Estimates, from a fitted model

# ML-estimated bulk modulus B [GPa]; ML-estimated volume per atom [Å³/atom]
Mo3Sb6.8Te0.2 = 114 22.1
Eu9Ga15Re = 55 23.1
Ni5Sb3 [Pnma] = 135 15.10
Mg3Sb1.4925Tl0.0199Bi0.4776Te0.01 = 41.8 26.5
NiCl = 32.4 17.87
S0.9Se0.1 = 10.0 25.6
Mo5SiC2 = 285 12.48
ZnAgGe = 85 17.51
TiC0.819Se0.091 = 209 11.25
Ba9HoSn3N3 = 40.4 32.5
LiEuInSb2 = 35.0 28.5
Nd4N2Te2Se [C2/m] = 61 25.8
Sr0.0075Zn0.96Cu0.03Pb0.0025CO3 = 124 9.54
Al0.69Fe0.31O2H = 130 8.51
germanium carbide = 198 11.92
Ti0.94Zr0.06B1.97 = 249 8.73
Ca5P3O12.64Cl0.36H0.3 = 90 12.78
Tb6WO12 = 155 13.78
CeC6 [P63/mmc] = 136 10.68
MgSc2O4 = 166 11.70
Fe3Co0.8Ir0.2 = 166 12.09
VCd = 100 16.93
Dy2Zr2O7 = 169 13.15
ZnBPt3 = 226 13.37